Crystal, Space group, Theory, Result
ZrNiRh6, P4/mmm, ML-r2SCAN, ε2 at 633 nm 31.6
Sr4SbPO, I4mm, ML-r2SCAN+rVV10, largest phonon band gap 26 1/cm
C16H32In2O4, P-1, ML-r2SCAN+rVV10, energy offset between the first and second valence bands 0.156 eV
SrMgNb2H2F16, P21, ML-HSE06, index of refraction 1.428